These calculated values have been blurred a little, so none is exact.

The approximate hybrid DFT (HSE06) functional places the charge-state transition level (4+/2+) referenced to the VBM for a substitutional As impurity at the Si site complexed with a substitutional C impurity at the O site (As_Si–C_O) in low quartz (silicon dioxide) (remark: As_Si–C_O(+4) may not be converged; As_Si–C_O can rearrange into a lower defect; the host may rearrange around As_Si–C_O(+2); the host may rearrange around As_Si–C_O(+4)) at 0.69 eV.
Evaluating the charge-state transition level (+/0) referenced to the VBM for a Ga vacancy complexed with a P vacancy (V_Ga–V_P) in zincblende gallium(III) phosphide with approximate DFT (r2SCAN) gives about 0.5 eV.
The table lists the approximate hybrid DFT (HSE06) charge-state transition level (-/2-) referenced to the VBM for a substitutional Ca impurity at the Ga site complexed with a substitutional Zn impurity at the Ga site (Ca_Ga–Zn_Ga) in wurtzite gallium(III) nitride (P63mc, hexagonal) as about 0.83 eV.
Here the acceptor ionization energy (0/-) for a vacancy of B next to interstitial H in BN (F-43m) is given by approximate PBE0 as about 1.98 eV.
The short answer is that the approximate hybrid DFT (HSE06) charge-state transition level (2+/+) referenced to the VBM for Y on Al's site next to interstitial N in wurtzite AlN (P63mc) is 0.43 eV.
For the charge-state transition level (2+/+) referenced to the VBM for a substitutional O impurity (O_C) in cubic diamond (carbon), the approximate hybrid DFT (HSE06) value is about 0.43 eV.
Density functional theory with approximate PBE0 puts the charge-state transition level (-/2-) referenced to the VBM for Hf on Al's site next to Mg on Al's site in alpha-Al2O3 (R-3c) at about 8.5 eV.
In the case of a substitutional B impurity at the Si site complexed with an O vacancy (B_Si–V_O) in zircon-type hafnium orthosilicate, the charge-state transition level (2+/+) referenced to the VBM from approximate hybrid DFT (HSE06) is -0.60 eV.
In approximate hybrid DFT (HSE06), the acceptor ionization energy (0/-) associated with a substitutional Y impurity at the Al site (Y_Al) in α-aluminum oxide (remark: at or just beyond a band edge in HSE06) is about 8.40 eV.
We consider a substitutional Be impurity at the B site complexed with a substitutional C impurity at the N site (Be_B–C_N) in boron nitride (BN) (F-43m, cubic), for which the approximate DFT (r2SCAN) charge-state transition level (-/2-) referenced to the VBM is 2.8 eV.
Modelling a substitutional Si impurity at the Al site complexed with a substitutional Zr impurity at the Al site (Si_Al–Zr_Al) in α-aluminum oxide (remark: some electrons of Si_Al–Zr_Al(-3) may be the host's own; some electrons of Si_Al–Zr_Al(-4) may be the host's own) with approximate PBE0, one finds that the charge-state transition level (3-/4-) referenced to the VBM is 8.4 eV.
According to approximate DFT (r2SCAN), the charge-state transition level (2-/3-) referenced to the VBM for a substitutional Al impurity at the Hf site complexed with a substitutional Ti impurity at the Hf site (Al_Hf–Ti_Hf) in HZO (HfZrO4) (Pc, monoclinic, ordered mixed crystal) (remark: Al_Hf–Ti_Hf can rearrange into a lower defect) equals 4.87 eV.
The predicted charge-state transition level (+/0) referenced to the VBM for Ge on Zr's site next to Ti on Zr's site in monoclinic ZrO2 (P21/c), using approximate DFT (r2SCAN), is about 0.3 eV.
The entry for a substitutional F impurity at the O site complexed with an O vacancy (F_O–V_O) in magnesia (MgO) (Fm-3m, cubic) (remark: at or just beyond a band edge in HSE06) records the approximate PBE0 charge-state transition level (+/0) referenced to the VBM as 7.58 eV.
With approximate hybrid DFT (HSE06), the charge-state transition level (-/2-) referenced to the VBM for a substitutional Sc impurity at the Zr site complexed with a substitutional Si impurity at the Zr site (Sc_Zr–Si_Zr) in monoclinic zirconium dioxide (P21/c, monoclinic) (remark: some electrons of Sc_Zr–Si_Zr(-2) may be the host's own) is 4.9 eV.
If approximate PBE0 is used for a substitutional Hf impurity at the Al site complexed with an O vacancy (Hf_Al–V_O) in theta-aluminum oxide (remark: Hf_Al–v_O(+3) has rearranged away from the named sites), the resulting charge-state transition level (3+/+) referenced to the VBM is about 3.0 eV.
